ML estimates for possibly hypothetical materials.

When AgLaBaGe [F$\bar{4}$3m, cubic] is calculated with ML-r²SCAN, the plasma frequency is 2.04 eV. We ran ML-r2SCAN+rVV10 on VH$_2$(111) [Fm$\bar{3}$m] on BaNb$_2$O$_6$(021) [C222$_1$] (remark: this method failed a lab check) and found that its work of separation is 0.59 J m⁻².